About these data: all values are estimated by a machine-learned model of the named method and are neither calculated nor measured. Some random noise has been added.

ML-estimated HSE06 hybrid DFT binding energy (positive if they attract) (between neutral defects) for C_Si-Sc_i in Si-I: about 0.4 eV.
The entry for bismuth occupying one Mo site immediately neighbouring a single bismuth atom replacing Se in ML MoSe2 records the ML-estimated HSE06 hybrid DFT pair stabilization energy (energy saved by combining two neutral defects into a neutral complex) as 0.8 eV.
For Pb(111) in contact with tungsten carbide-type TaN(10-10) across an interface containing magnesium at a dose of 8.3e14 cm^-2 (remark: this method has passed no lab check, and failed one on pairs that react), the interfacial work of separation (both surfaces relaxed, impurity retained by the one that binds it more strongly) at the ML-estimated r2SCAN+rVV10 level of theory is 1.7 J/m2.
With ML-estimated HSE06 hybrid DFT, the association energy (energy released on pairing) for neutral defects for a Cd–vacancy defect pair (Cd<sub>Sn</sub>–V<sub>O</sub>) in α-tin monoxide (No. 129) is 1.45 eV.
For a defect pair of a gold interstitial defect and substitutional titanium on the cerium site in ceria (CeO2) (Fm-3m, cubic), ML-estimated HSE06 hybrid DFT gives the Eb (positive = bound) for neutral pair from neutral constituents as 3.5 eV.
Within the ML-estimated r2SCAN meta-GGA approximation, the dopant segregation energy (positive if the dopant prefers the semiconductor interior to every interface site) for the NiGa (CsCl type)/Si(111) heterointerface hosting a substitutional magnesium atom (remark: an idealized interface) takes the value about -2.6 eV.
